Estimated by a model fitted to DFT

According to ML-predicted r²SCAN+rVV10, Fm-3m PmPo(100) on P21/c Ag2SiS3(001) (remark: this method failed a lab check: work of separation) has a work of separation of 1.2 J/m². At the ML-predicted r²SCAN+rVV10 level, cubic BaMoO3(111)/layered hexagonal MgMoN2(0001) (remark: this method failed a lab check: work of separation) shows a work of separation of 3.2 J/m². At the ML-predicted r²SCAN+rVV10 level, Pnma PtSi(101) on P63mc CdS(10-10) (remark: this method failed a lab check: work of separation) shows a work of separation of 1.1 J/m². At the ML-predicted r²SCAN+rVV10 level, Fm-3m Cu(111) on I-42d AgAlSe2(101) (remark: this method failed a lab check: work of separation) shows a work of separation of 1.4 J/m². At the ML-predicted r²SCAN+rVV10 level, a Pb(111)/WO3(010) (monoclinic tungsten trioxide structure) stack (remark: this method failed a lab check: a work of adhesion's change between two substrates) shows a work of separation of 0.5 J/m². According to ML-predicted r²SCAN+rVV10, Pm-3n W(100) on Fm-3m NdTe(100) has a work of separation of 2.3 J/m². According to ML-predicted r²SCAN+rVV10, cubic Cs2PbCl6(110)/cubic LiCl(100) has a work of separation of 0.2 J/m². According to ML-predicted r²SCAN+rVV10, cubic SrPd2(110)/FeSi-type PdGa(110) has a work of separation of 2.8 J/m². According to ML-predicted r²SCAN+rVV10, Pm-3m TbZn(110) on P63/mcm Zr5Al3C(10-10) has a work of separation of 2.4 J/m². At the ML-predicted r²SCAN+rVV10 level, orthorhombic SrN6(001)/cubic CeO2(111) shows a work of separation of 0.6 J/m². According to ML-predicted r²SCAN+rVV10, TiAl3-type NbGa3(112)/hexagonal Dy(10-11) has a work of separation of 2.7 J/m². At the ML-predicted r²SCAN+rVV10 level, orthorhombic Ag3Sn(100)/cubic SrF2(110) (remark: this method failed a lab check: work of separation) shows a work of separation of 0.4 J/m².